At the ML-RPBE level, a ZrTi$_{3}$N(010) slab (space group Pmn2$_{1}$) shows an E$_{ad}$ of O using RPBE of -3.14 eV.
According to ML-r2SCAN meta-GGA, a Sc$_{2}$TiO$_{5}$(100) slab (space group Cmc2$_{1}$) (from the bulk band edges) has a valence band maximum below the vacuum level of 6.47 eV.